Values estimated by a neural network for real and hypothetical materials:

We ran ML-r²SCAN+rVV10 on BaMg2Sb2 (P-3m1) (at 300 K) and found that its median heat-carrier lifetime is 23.9 ps. We ran ML-r²SCAN+SOC on samarium niobate (SmNbO₄) (I4₁/a, tetragonal) and found that its CB spin-splitting coefficient α is 0.0000 eV Å. We ran ML-r²SCAN on La₁₃Mg₃ (Amm2, orthorhombic) and found that its DOS at EF with SOC is 1.14 per eV per atom. When Li2Ga2GeS6 (Fdd2) is calculated with ML-r²SCAN, the bulk modulus (K) is 32 GPa. We ran ML-r²SCAN on K₂LaZn₃F₁₂ (P2₁/m, monoclinic) and found that its bare Drude plasma energy is 0.97 eV. When rubidium hexafluorophosphate (RbPF₆) (P6₃/mmc, hexagonal) is calculated with ML-r²SCAN shifted to the HSE06 gap, the n⊥c (λ = 589 nm) is 1.37. We ran ML-r²SCAN on Ca2LaAg12Ru3 (Pmm2) and found that its atomization energy per atom is 3.44 eV/atom. We ran ML-r²SCAN on Ni5Au6Al (Immm) and found that its net magnetic moment μ is 0.009 μB per atom. When Tc₂FeAg₃ (Pmmm, orthorhombic) is calculated with ML-revTPSS, the saturation magnetic polarisation Js is 0.005 T. When Zr2Si (P-31m) is calculated with ML-r²SCAN, the elastic modulus c44 is 90.1 GPa. We ran ML-r²SCAN on YSc2B6 (P6/mmm) and found that its avg. Im ε_inter for λ from 800 to 2500 nm is 3.8. We ran ML-r²SCAN on Y₅GaSb₃ (P6₃/mcm, hexagonal) and found that its interband contribution to ε2 at 1 eV is 21.6. When Ba2LaAg2 (P4/mbm) is calculated with ML-r²SCAN, the position of the reflectivity dip is 479 nm. When InSi₃N₅ (Pm, monoclinic) is calculated with ML-r²SCAN, the net magnetic moment μ is 0.000 μB per atom. We ran ML-r²SCAN on RbP₄N₇ (Pnma, orthorhombic) (temperature: 300 K) and found that its phonon thermal diffusivity Dph is 5.9 mm²/s. When Y₂Rh₅GeB₂ (P4/mbm, tetragonal) is calculated with ML-r²SCAN, the avg. Im ε_inter for λ from 800 to 2500 nm is 28.5. We ran ML-r²SCAN+rVV10 on RuAl(110)/Mo-terminated MoC(0001) and found that its vertical distance across the interface is 2.30 angstrom. We ran ML-r²SCAN on Mg₃RuPd₂Ga₃ (P-62m, hexagonal) and found that its bulk modulus (K) is 105 GPa. When ScIn₂F₅ (Pmmn, orthorhombic) is calculated with ML-r²SCAN, the total intensity of the IR-active modes is 3521 km/mol. When Zr4Pt5Rh4Au (C2221) is calculated with ML-r²SCAN, the atomic volume is 16.2 A^3/atom. When Bi8Ge3GaTe4 (R-3m) is calculated with ML-r²SCAN+rVV10, the ρ0λ product is 21.9 ×10⁻¹⁶ Ω m². We ran ML-r²SCAN on SrZnH₃ (Cmc2₁, orthorhombic) and found that its hole effective mass along [001] is 0.59 m_0. We ran ML-r²SCAN on ordered RbTcSb₀.₁₂₅P₀.₈₇₅ (P4/nmm, tetragonal) and found that its electronic density of states at the Fermi level N(EF) is 0.415 per eV per atom. When ordered Al₀.₇₅Ga₀.₂₅P (P-43m, cubic) is calculated with ML-r²SCAN, the valence-band density-of-states effective mass is 2.39 m_0. We ran ML-r²SCAN on Ce2BiC (P6/mmm) and found that its mean sound velocity vm is 2.23 km s⁻¹. When Zn₅In₂Ge₂Pt₉ (P2/m, monoclinic) is calculated with ML-r²SCAN, the SOC-corrected formation energy is -0.47 eV/atom. We ran ML-r²SCAN on Rb2Am3O6 (P1) and found that its SOC-corrected formation energy is -2.72 eV/atom. When Cr₂CoTc₂Ni₂ (Immm, orthorhombic) is calculated with ML-r²SCAN, the maximum atomic magnetic moment μ_max is 2.25 Bohr magnetons. When Au₃Ga₂Te₄ (C2/c, monoclinic) is calculated with ML-HSE, the estimated SOC-corrected band gap is 0.16 eV. We ran ML-r²SCAN on Ti3Si4Mo3 (Pmn21) and found that its ρ is 6.17 g/cm3. When N on O's site in Li2O (Pnma) (in the growth that favours it most) is calculated with ML-r²SCAN with HSE06 band edges (remark: further charges may be stable), the formation energy E_f of the defect with charge +1 for a Fermi level at the top of the valence band is 0.12 eV. When NaLiC₂O₄·8H₂O (P-1, triclinic) is calculated with ML-r²SCAN, the estimated smallest valence-to-conduction band separation at the same k-point is 5.24 eV.